Machine-learning estimates, not calculations

According to ML-estimated r²SCAN+rVV10, a cubic magnesium aluminate (110)/orthorhombic RbO (001) junction has a W_sep of 0.34 J/m2.
According to ML-estimated r²SCAN+rVV10, a tetragonal thallium tetrafluoroaluminate (001)/hexagonal gallium nitride (101̄0) junction has a W_sep of 0.46 J/m2.